Estimates for ideal, clean interfaces

- BaTiF6(01-12) [R-3m] on top of ZnTe(110) [F-43m]: ML-estimated r2SCAN+rVV10 work of separation 0.2 J/m^2
- Pt(100) [Fm-3m] on top of SrSe(100) [Fm-3m]: ML-estimated r2SCAN+rVV10 (remark: this method failed a lab check: work of separation) work of separation 1.6 J/m^2
- Fm-3m Al(110) on P-31m Ta2N(10-10): ML-estimated r2SCAN+rVV10 work of separation 3.3 J/m^2
- Fm-3m InTe(100) on Fd-3m Gd2Ti2O7(100): ML-estimated r2SCAN+rVV10 (remark: this method failed a lab check: work of separation) work of separation 0.5 J/m^2
- ZrMo2(111) [Fd-3m] on top of ErMg(111) [Pm-3m]: ML-estimated r2SCAN+rVV10 work of separation 4.1 J/m^2
- Y2C3(110) [I-43d] on top of Ti3InN(100) [Pm-3m]: ML-estimated r2SCAN+rVV10 work of separation 2.5 J/m^2
- F-43m LiAlGe(110) on Pnma LaScO3(001): ML-estimated r2SCAN+rVV10 work of separation 1.9 J/m^2
- Sb(0001) on OsO2(110) (rutile structure): ML-estimated r2SCAN+rVV10 (remark: this method has passed no lab check, and failed one on pairs that react) work of separation 1 J/m^2
- P-3m1 Pd3P2S8(0001) on P42/mmc PtS(100): ML-estimated r2SCAN+rVV10 work of separation 0.8 J/m^2
- I4/mmm Na2HgO2(110) on Pm-3m KMgF3(110): ML-estimated r2SCAN+rVV10 work of separation 0.5 J/m^2
- Fd-3m NdMg2(111) on Pnma PtSi(100): ML-estimated r2SCAN+rVV10 work of separation 3.2 J/m^2
- Ag(001)/olivine-type BeAl2O4(101) interface: ML-estimated r2SCAN+rVV10 (remark: this method failed a lab check: a work of adhesion's change between two substrates) work of separation 0.8 J/m^2